1. Y2Pd2Bi [P4/mbm], (310) surface: ML-r2SCAN meta-GGA specific surface energy 1.04 J/m^2
2. (210) NbMo2 surface [Fd-3m]: ML-r2SCAN meta-GGA specific surface energy 3.10 J/m^2
3. (001) BaFeZnP2 surface [P4/nmm]: ML-r2SCAN meta-GGA specific surface energy 0.67 J/m^2
4. (101) Sc2AgSe surface [Cmcm]: ML-r2SCAN meta-GGA specific surface energy 0.84 J/m^2